Values estimated by a neural network for known or invented materials (not first-principles results)

Ca on c-BN(110)
functional: ML-DFT (r2SCAN)
interfacial energy: 2.4 J/m²

AgMg(110)/X1 oxyorthosilicate-structured La2SiO5(100) interface
functional: ML-r²SCAN+rVV10
remark: this method failed a lab check
work of separation: 1.0 J/m²

intermetallic GdBe2Zn4Rh2 [Cm]
functional: ML-DFT (r2SCAN)
shear modulus G: 43 GPa

Ba4Ru3N12 (barium ruthenium nitride) [Pmn21]
functional: ML-hybrid DFT (HSE06)
estimated VBM–CBM gap: 1.2 eV

TiPt6Fe5 [Cmmm]
functional: ML-DFT (r2SCAN)
shear modulus G: 94 GPa

YNiO2 (yttrium nickel oxide) [P21/m], (001)-oriented surface
functional: ML-RPBE
DFT (RPBE) adsorption energy for H*: -0.2 eV

Al7GaSi24Rh28 [P3]
functional: ML-DFT-PBEsol
bulk resistivity at room temperature: 32 μΩ cm

La0.7Be0.3O1.35/Ge stack
functional: ML-r²SCAN with hybrid band edges
remark: a learned potential made the glass; this method failed a lab check
conduction band offset (CBO, La0.7Be0.3O1.35 relative to Ge): 3.0 eV

amorphous Al55Y22Hf13Zr10 oxide
functional: ML-DFT (r2SCAN)
remark: a learned potential made the glass
ε(0): 14

InTa5N3 (indium tantalum nitride) [C2/m], V_N^×, N-rich conditions
functional: ML-DFT-PBEsol
defect formation energy: 2.4 eV

monolayer PtS2 in contact with Al(110)
functional: ML-r²SCAN+rVV10
ideal work of separation (unrelaxed): 1.0 J/m²

crystalline HfLu on amorphous ZrO2
functional: ML-DFT (r2SCAN)
remark: a learned potential made the glass
work of separation W_sep without relaxation: 5.1 J/m²